Rough figures, taken from calculations and perturbed at random

monoclinic HfO2, Ba_Hf-Ca_Hf pair / approximate HSE06 (remark: the host may rearrange around Ba_Hf–Ca_Hf(+1); a lower state of Ba_Hf–Ca_Hf(+1) may be missing; the host may rearrange around Ba_Hf(+1); a lower state of Ba_Hf(+1) may be missing; the host may rearrange around Ca_Hf(0)) / fixed-charge binding energy (q = +1) 1.86 eV
monoclinic ZrO2 (P21/c), first-neighbour pair formed by a single Ga atom replacing Zr and Hf substituting for Zr / approximate HSE06 (remark: the host may rearrange around Ga_Zr–Hf_Zr(+2); the host may rearrange around Ga_Zr(+2)) / fixed-charge binding energy (q = +2) 0.22 eV